Surrogate-model predictions for real and hypothetical materials (not calculations)

* C10H12Cl4ScN2 in P-1: ML-HSE06 predicted band gap 3.8 eV
* CaCo3V2O8(OH)2 in R-3m: ML-HSE06 predicted band gap 3.5 eV